We used a machine-learned model to estimate what the named method would give for every value below; these are not calculations or measurements. Some random noise has been added.

If you need the dopant segregation energy (best interface site relative to the semiconductor interior, negative if the interface is preferred) for interstitial Co at the amorphous Zn0.7Zr0.3O1.3/Si(001) interface (remark: an idealized interface; a learned potential made the glass), surrogate r2SCAN gives -0.3 eV.
The surrogate r2SCAN data give the work of separation (relaxed separated slabs minus the joined interface, per unit area, with the impurity on its preferred side) for the Al(111)/TaB(111) (CrB structure) interface with a sheet density of 6.1e14 N atoms per cm² (remark: not checked against measurements) as 2.22 J/m².
Q: What is the surrogate HSE06 binding energy (cost of moving the two defects far apart, all species neutral) for a pair of adjacent defects in HfZrO4 comprising Al at an interstitial site and Cu at an interstitial site? A: 0.1 eV.
With the surrogate r2SCAN functional, the relaxed film-substrate work of separation for Cr(110) on β-silicon nitride-type Si3N4(10-10) with a sheet density of 5.4e14 B atoms per cm² where the two meet (remark: not checked against measurements) works out to about 2.47 J/m2.
Here the interfacial segregation energy (energy at the preferred interface site, taking the semiconductor interior as zero) for Bi substituting for Si at the boundary between SiGe(110) and a film of ScNi5 (remark: an idealized interface) is given by surrogate r2SCAN as about -1.6 eV.
The surrogate HSE06 functional places the total complex binding energy (summed formation energies of the neutral constituents minus that of the neutral cluster) for a vacancy whose nearest neighbours include one Mg and one P in Si at about 4.3 eV.
Checked the surrogate HSE06 trap binding energy (last interstitial only, all species neutral, positive if trapped) for the Au interstitial trapped by a single C2V defect in silicon and got 4.8 eV.
In the surrogate HSE06 description of interstitial Zn added to the vacancy-dopant cluster Ge4V in Si, the sequential binding energy (energy with which the preformed neutral cluster holds one further neutral interstitial) is 5.1 eV.
For reference, the surrogate r2SCAN dopant segregation energy (best interface site relative to the semiconductor interior, negative if the interface is preferred) for vanadium at an interstitial site at the junction of Re (hcp) and SiGe(001) (remark: an idealized interface) is -2.4 eV.
As for a single Co interstitial at the plane of contact between Lu3Si5 (AlB2 type with ordered vacancies) and Si(111) (remark: an idealized interface), the best-site segregation energy (interface minus semiconductor interior) with surrogate r2SCAN comes out at -1.5 eV.
For reference, the surrogate HSE06 stepwise interstitial binding energy for the complex formed when interstitial Zr joins a cluster of four In substituted next to a vacancy in Si (remark: all defects neutral) is 1.01 eV.
